Approximate values from a learned model for possibly hypothetical materials (not simulated directly):

We ran ML-r²SCAN on NiGa/InAlAs2(001) and found that its interface energy E_int is 0.95 J m-2.

We ran ML-r²SCAN on Hf3Rh5/c-BN(001) and found that its interface energy E_int is 3.74 J m-2.

When PtTe2/GaAs(001) is calculated with ML-r²SCAN, the interface energy E_int is 0.65 J m-2.

We ran ML-r²SCAN on ZrNi2Si2 on Si(110), with segregated Au and found that its interface energy E_int is 1.11 J m-2.